## In6 Sn7 (R-3m), In and Sn on each other's sites, charge: 0
ML-r2SCAN results
formation energy of a close antisite pair: 0.02 eV

## Au3 In10 Mg6 Sc8 Yb3(001) slab (P4mm)
ML-r2SCAN results
surface energy σ: 0.90 J m-2

## N1 Pt1 Sr1 (Pnma)
ML-r2SCAN+rVV10 results
shear modulus G: 42.6 GPa

## Ag2 Ge1 Mn1 Se4 (I-4)
ML-HSE06 results
high-frequency relative permittivity: 7.13

## Mn1 Na6 O4(11-20) slab (P6_3mc), from the bulk band edges
ML-HSE06 results
ionisation energy: 2.37 eV

## Cr1 Si1 Ta1(001) slab (I4/mmm)
ML-PBEsol results
surface energy σ: 2.44 J m-2

## interface of GaAs with In0.75Al0.25As0.8125P0.1875, coherently strained to (001)-oriented AlAs0.125P0.875
ML-HSE06 with spin–orbit coupling results
remark: this method failed a lab check
valence band step from In0.75Al0.25As0.8125P0.1875 to GaAs: -0.03 eV

## Ag1 In1 Se3 Zn1 (C222_1)
ML-r2SCAN results
shear modulus G: 17.9 GPa